Estimates, from a fitted model

Columns: ML-estimated Young's modulus [GPa]; ML-estimated bulk modulus B [gigapascals]; ML-estimated melting temperature T_m [kelvins]; ML-estimated linear expansion coefficient [10⁻⁶/K]; ML-estimated Debye temperature Θ_D [K]
orthorhombic Cr2Si3 (Pbca) | 333 163 1607 11.7 753
Yb2Eu2Lu2Si6O21 | 175 144 2091 3.8 454
Mo5P3 | 308 242 2111 8.1 460
hexagonal Ti4GaO3 (P6_3/mmc) | 229 188 2022 10.9 558
GaVB | 285 172 1761 9.3 598
Ba3Hf2Se7 | 69 57 1747 12.8 217
LuMn6Ga0.36Ge5.64 | 209 129 1441 12.9 452
HfC0.7455N0.2485 | 469 256 3973 7.3 550
tetragonal RuAu2 (I4/mcm) | 150 199 1461 11.8 232
Hf3InAsC | 208 153 2314 8.2 316
MnCr2C | 315 201 1714 10.6 602
Rb0.96Cs0.04 | 1.95 2.42 315 65.0 54.5
GeBi4S7 | 54 41.8 999 14.2 205
NTi2Tl | 182 158 1929 10.5 366
ScZnAs | 136 82 1655 14.7 356
MoPbSi | 204 127 1485 10.6 338
orthorhombic Mg0.22Ca0.78Ti2O5 (Cmcm) | 189 143 1834 9.5 600
Zr0.0015Ta0.58Ti0.39V0.0285C | 523 300 3353 7.2 665
Ta0.95Nb0.05 | 180 200 3128 6.7 256
Hf4NbC4N | 464 259 3601 7.3 547
Ta0.08V0.92C | 461 290 2949 8.2 886
HoCd0.9Tl0.1 | 77 61 1358 14.8 211
CdCo2As2O8 | 101 90 1375 9.6 380
cubic Hf2Nb3C2N3 (Fm-3m) | 438 295 3064 7.3 542
Ti0.49Zr0.51B2 | 546 241 3366 6.4 1039
Ge3V | 215 118 1216 13.3 436
Sc2Nb12CdCo12Si23 | 288 185 1836 8.9 550
Cu2Ga0.13Ge0.87Se3 | 56 48.7 998 9.7 241
H2V2C3N | 202 122 1393 12.1 675
Ni0.56P0.44 | 188 166 1295 11.9 454
Nb2SeC | 224 188 2275 8.8 403
Ba2FeCu3O7 | 111 100 1463 12.7 327